Estimates from a network trained on simulations for possibly hypothetical materials (not calculations):

Calculations on Cr(110) on RhSi(110) (FeSi structure) with ML-r2SCAN+rVV10 (remark: this method failed a lab check) yield an interfacial work of separation of 3.83 J/m2.
With ML-r²SCAN, we obtain for Ni2B on Cd2SeTe(110) an interfacial energy σ of 1.43 J/m2.
With ML-r2SCAN+rVV10 with HSE06 band edges, we obtain for monolayer MoSSe (S side down) on Td-WTe2 (remark: this method failed a lab check) an electron Schottky barrier of 0.33 eV.
With ML-r²SCAN, we obtain for Ti5NbPd4 (P4/mmm) a modulus of rigidity (G) of 42.0 GPa.
With ML-r2SCAN on a learned potential's paths, we obtain for Cu migration by the vacancy mechanism in CuIr2Ga2 (I4/mmm) (path: the easiest) a barrier height for migration of 1.64 eV.
Calculations on Ti2CrTlO8 (No. 65) (300 K) with ML-r2SCAN+U yield a lattice contribution to thermal conductivity in the isotopically pure limit of 4.7 W/mK.
With ML-r²SCAN, we obtain for As in W at 800 K an intergranular segregation free energy of -1.83 eV.
With ML-r²SCAN, we obtain for GaZrF7 (No. 67) a static dielectric constant ε0 of 8.6.